Surrogate-model predictions

{"formula": "wurtzite GaN", "sg": "P63mc", "case": "substitutional Sr on the Ga sublattice next to interstitial F", "xc": "ML-predicted HSE06", "remark": "shallow levels aren't counted", "transition level above valence band (0/-1) [eV]": 1.05}
{"formula": "zinc-blende SiC", "case": "Co on Si's site next to Ge on C's site", "xc": "surrogate HSE06", "remark": "shallow levels aren't counted", "thermodynamic charge transition level (0/-1) from the valence band [eV]": 1.68}